Task: estimate the ML-r²SCAN result for monoclinic Ba<sub>4</sub>Bi<sub>3</sub>Pt<sub>2</sub> (space group C2/m).
Answer: bare intraband plasma frequency ħω_p 1.89 eV

Q: What does ML-r²SCAN give for cubic Ni<sub>2</sub>TiGe (space group Fm-3m)?
A: The bare intraband plasma frequency ħω_p is 3.82 eV.

Task: estimate the ML-r²SCAN result for tetragonal LaMg<sub>2</sub>In<sub>2</sub> (space group I4/mmm).
Answer: bare intraband plasma frequency ħω_p 3.57 eV

Q: What does ML-r²SCAN give for NbRuRhAg2 (space group I-4m2)?
A: The bare intraband plasma frequency ħω_p is 3.81 eV.